A fitted model's guesses.

monazite-structured LaPO4(010)–CuAu(101) interface; ML-r2SCAN+rVV10 with HSE06 band edges; n-type Schottky barrier height 4.0 eV
Fm-3m LiBr(100) on Pcca BiGaO3(001), fit 2; ML-r2SCAN+rVV10 with HSE06 band edges; valence band offset of LiBr with respect to BiGaO3 0.2 eV
Co1 Fe1 N1 (P4mm, #99); ML-r²SCAN; r2SCAN plasma frequency 2.8 eV
Pd1 Pt1 S2 Sc6 Zr6 (I-4m2, #119); ML-r²SCAN; E_form -0.8 eV/atom
Ag1 In1 Zr4 (Cmmm, #65); ML-r²SCAN; plasma frequency ωp 3.4 eV
β-Ga2O3(100) covered by ZrCr2; ML-r²SCAN; interfacial energy -2.4 J m-2
Ga3 La1 Mg1 Pt1 (P-31m, #162); ML-r²SCAN; B0 84 GPa
amorphous GeAsSe (atomic ratio Ge:As:Se = 14:64:22); ML-HSE (remark: a learned potential made the glass); estimated band gap excluding tail states 1.7 eV
Li2 N5 Ti4(2 0 1) (C2/m, #12); ML-r²SCAN; vacuum work function 2.6 eV
orthorhombic perovskite-structured LaGaO3(100)–Zr(0001) interface; ML-r2SCAN+rVV10 (remark: this method failed a lab check); reversible work per unit area to separate the interface into two free surfaces 3.1 J m-2
N2 Re2 Sc1(01-12) (P-3m1, #164); ML-r²SCAN; vacuum work function 3.9 eV
Ru2 Si3 (Imma, #74); ML-r2SCAN+rVV10; estimated VBM–CBM gap 0.3 eV